Estimates, from a fitted model

Columns: ML-estimated effective mass of electrons [m₀]; ML-estimated modulus of compression [GPa]
MnCr2Se4: 1.10 71
CuIn0.92Al0.08Se2: 0.085 57
La2CdTe4: 0.320 42.4
Al0.99Ga0.01N: 0.359 211
K3PrBr6 (Fm-3m, No. 225): 2.15 13.7
As2IrO7: 2.44 81
ZnMg2P2 (I4/mmm): 0.307 63
Al0.8In0.2As (F-43m, No. 216): 0.282 71